Surrogate-model predictions

According to ML-predicted HSE06, Pd on Si's site next to interstitial K in 4H-SiC has a complex binding energy, Pd_Si(-2) + K_i(+1) → Pd_Si–K_i(-1) of 1.38 eV. At the ML-HSE06 level, the +3 state of interstitially diffusing Sc in HfO2 (polar orthorhombic) shows a migration energy of 2.64 eV. According to ML-estimated HSE06, vacancy-mediated Zn_Zr (V_Zr partner) [-6] in ZrO2 (tetragonal) has a migration barrier of 2.58 eV. According to surrogate HSE06, a tellurium atom occupying an oxygen site beside chlorine at an oxygen site in α-Al2O3 in R-3c has a binding energy (attraction positive) for Cl_O(+1) + Te_O(0) → Cl_O–Te_O(+1) of 0.53 eV.